Estimates, from a fitted model

# ML-estimated band gap [eV]; ML-estimated enthalpy of formation [eV/atom]; ML-estimated Debye temperature θ_D [K]; ML-estimated Young's modulus [gigapascals]
Pb3MgTa2O9 3.68 -2.37 330 154
EuGe3BiAs2Se14 1.30 -0.44 170 30.9
Lu0.7Nd0.3VO4 3.59 -3.14 400 133
DySbO4 (C2/c) 4.31 -2.69 420 183
RbYZnTe3 1.75 -1.24 160 33.8
SrSm2PtO5 2.87 -2.96 350 159
Mg2GaHg6S4Cl11 3.03 -1.04 150 26.2
SiSnS3 2.56 -0.68 230 35.3
KHoZnSe3 2.54 -1.59 200 45.6
RbEuSiS4 1.77 -1.56 210 35.4
Ba3B2(NbO4)4 3.59 -3.06 400 138
Rb0.1Cs1.9Hg3Mo2O8 2.97 -1.55 170 39.8
Hg0.95Cd0.05I2 2.58 -0.36 93 16.3
Nb3In2BiO12 3.30 -2.39 400 152
Lu5AlS9 2.98 -2.10 270 88
Rb2Dy4K4S9 3.31 -2.02 260 60